Calculated results with some random noise added

According to approximate HSE06, a complex of an Au_Si substitution and an extra, interstitial Fe atom in diamond cubic Si [Fd-3m] has a binding energy when E_F lies at the conduction band's bottom of 1.12 eV. According to approximate HSE06, the V_Si defect adjacent to one F atom in place of a host O atom in α-quartz SiO2 has a binding energy for E_F pinned at mid-gap of 4.43 eV.